Properties predicted by machine learning for known or invented materials (not first-principles results).

ML-DFT (r2SCAN) run on Sr₂CrSe₃ (No. 2) finished: Poisson ratio = 0.28
ML-DFT (r2SCAN) run on CsSb₂VTe₂ (No. 123) finished: largest atomic moment = 2.0 μB
ML-r2SCAN with HSE06 band edges run on Rh₂Si/AlGaAs₂ (110) Schottky contact (remark: this method failed a lab check) finished: hole barrier = 0.9 eV
ML-DFT (r2SCAN) run on YWN3 (Cmcm) finished: r2SCAN gap without the coupling = 1.5 eV